Estimated by a model fitted to DFT

We ran ML-predicted r2SCAN+rVV10 on Pnma TiB(001) on Pnma LaYO3(110) (remark: this method failed a lab check: work of separation) and found that its interfacial work of separation is 2.38 J m⁻².

When monoclinic HfO₂(101̄) covered by orthorhombic LaInO₃(100) is calculated with ML-predicted r2SCAN+rVV10, the interfacial work of separation is 1.64 J m⁻².

When monoclinic Ta₂Te₃(201̄) covered by orthorhombic Pt₂Ge₃(201) is calculated with ML-predicted r2SCAN+rVV10, the interfacial work of separation is 0.71 J m⁻².

We ran ML-predicted r2SCAN+rVV10 on chalcopyrite CuBS₂(101) covered by rhombohedral PrAlO₃(101̄4) and found that its interfacial work of separation is 0.79 J m⁻².

When cubic TbHg(111) covered by B2 ErMg(110) is calculated with ML-predicted r2SCAN+rVV10, the interfacial work of separation is 2.16 J m⁻².

We ran ML-predicted r2SCAN+rVV10 on tetragonal MnAl(001) covered by cubic LaRu₂(100) and found that its interfacial work of separation is 3.84 J m⁻².

When rock-salt HgPo(110) covered by cubic PmPo(100) is calculated with ML-predicted r2SCAN+rVV10, the interfacial work of separation is 1.19 J m⁻².

When Pm-3n V3Sn(110) on Pm-3m RuAl(110) is calculated with ML-predicted r2SCAN+rVV10, the interfacial work of separation is 5.11 J m⁻².

When monoclinic ScTaO₄(010) covered by fcc Ag(111) is calculated with ML-predicted r2SCAN+rVV10 (remark: this method failed a lab check: work of separation), the interfacial work of separation is 0.68 J m⁻².

When orthorhombic Sr₃Sn₂O₇(100) covered by monoclinic Ba₂ZnO₃(001) is calculated with ML-predicted r2SCAN+rVV10, the interfacial work of separation is 0.82 J m⁻².

We ran ML-predicted r2SCAN+rVV10 on Fm-3m HgPo(110) on P-62m Pd2Si(10-10) and found that its interfacial work of separation is 1.9 J m⁻².

When L10 MnPt(101) covered by hexagonal TaSi₂(0001) is calculated with ML-predicted r2SCAN+rVV10, the interfacial work of separation is 3.84 J m⁻².

When Cmcm HfGe2(001) on I4/m Hf5Te4(110) is calculated with ML-predicted r2SCAN+rVV10, the interfacial work of separation is 1.73 J m⁻².

When tetragonal AuI(001) covered by trigonal Ag₂F(011̄1) is calculated with ML-predicted r2SCAN+rVV10 (remark: this method failed a lab check: work of separation), the interfacial work of separation is 0.42 J m⁻².

We ran ML-predicted r2SCAN+rVV10 on cubic HfN(100) covered by orthorhombic HfSi(210) and found that its interfacial work of separation is 1.89 J m⁻².

We ran ML-predicted r2SCAN+rVV10 on tetragonal TiH₂(101) covered by hexagonal Ho(0001) and found that its interfacial work of separation is 2.42 J m⁻².

When L10 MnPt(110) covered by hexagonal LiPd(0001) is calculated with ML-predicted r2SCAN+rVV10, the interfacial work of separation is 3.37 J m⁻².

We ran ML-predicted r2SCAN+rVV10 on I4/mcm Fe2B(211) on P4/mmm MnPd(001) and found that its interfacial work of separation is 4.15 J m⁻².

We ran ML-predicted r2SCAN+rVV10 on trigonal MgO₂H₂(0001) covered by orthorhombic KCuO₂(010) and found that its interfacial work of separation is 0.45 J m⁻².

We ran ML-predicted r2SCAN+rVV10 on fcc Pd(110) covered by tetragonal Nb₃B₂(110) and found that its interfacial work of separation is 4.77 J m⁻².

When tetragonal SrHCl(001) covered by fcc Cu(100) is calculated with ML-predicted r2SCAN+rVV10 (remark: this method failed a lab check: work of separation), the interfacial work of separation is 0.45 J m⁻².

When bcc Mo(110) covered by hexagonal MoC(112̄0) is calculated with ML-predicted r2SCAN+rVV10, the interfacial work of separation is 5.24 J m⁻².

We ran ML-predicted r2SCAN+rVV10 on NiAl(110) on OsO2(101) (rutile structure) (remark: this method has passed no lab check, and failed one on pairs that react) and found that its interfacial work of separation is 2.79 J m⁻².

We ran ML-predicted r2SCAN+rVV10 on orthorhombic AlInN₂(010) [wurtzite (10-10)] covered by fluorite-type PrH₂(110) (remark: this method failed a lab check: work of separation) and found that its interfacial work of separation is 2.2 J m⁻².